double-layer PdAs2 by ML-r²SCAN+rVV10 (remark: this method failed a lab check) → interfacial work of separation 0.469 J/m^2
monoclinic strontium nickel tungstate (Sr2NiWO6) in P2_1/c, Sr_Ni, in the growth that favours it most by ML-r²SCAN with HSE06 band edges (remark: further charges may be stable) → defect formation energy E^f for a mid-gap Fermi level 2.24 eV